Estimated by a model fitted to DFT

When Pnma NiGe(001) covered by Fm-3m PmPo(100) is calculated with estimated r²SCAN+rVV10, the work of interfacial separation is 1.5 J m⁻².
When P63/mmc Tc(0001) covered by Pm-3m PrB6(111) is calculated with estimated r²SCAN+rVV10, the work of interfacial separation is 3.14 J m⁻².